# Output of a DFT surrogate for materials that may not exist (not simulated directly)

When the (0001) face of KErS2 [R-3m] is calculated with ML-r²SCAN, the surface energy σ is 0.57 J m-2.

We ran ML-r2SCAN+rVV10 on FeSc2Te4 [C2/m] and found that its estimated band gap Eg is 0.14 eV.

When Gd3As2 [P42/mnm] is calculated with ML-r²SCAN, the bare plasma frequency ωpl is 1.93 eV.

We ran ML-r²SCAN on amorphous SiO2/HfO2 with an oxide layer of 50% V and 50% Zr, at 3.6×10¹⁴ cations/cm² (remark: a learned potential made the glass; this method failed a lab check; the HfO2 is largely crystalline) and found that its threshold voltage shift ΔVth is -0.164 V.

We ran ML-r²SCAN on the (10-14) face of Ti6V2H8Br3 [R-3c] and found that its surface energy σ is 0.74 J m-2.

When LiIr4N4 [I4/m] is calculated with ML-r²SCAN, the incompressibility is 211 GPa.

We ran an ML model of a learned potential on amorphous Si0.64Al0.22Sc0.11La0.03O1.149N0.447 and found that its density is 2.91 g/cm3.

When Ra2PtPuO6 [Fm-3m] is calculated with ML-r²SCAN, the me* is 6.5 m0.

We ran ML-HSE on Zr2V4Cr4Pd12O [P2_1/m] and found that its estimated band gap Eg is 0.00 eV.

We ran ML-HSE on Y3In3Al2 [Cmcm] and found that its estimated band gap Eg is 0.00 eV.

When the (1 0 2) face of GaAl2 [Pnma] is calculated with ML-r²SCAN, the surface energy σ is 0.77 J m-2.

We ran ML-r2SCAN with HSE06 band edges on the point defect Cl_O in Y3InO6 [R-3] (in the growth environment that most promotes this defect) (remark: further charges may be stable) and found that its defect formation energy E^f for a mid-gap Fermi level is 1.30 eV.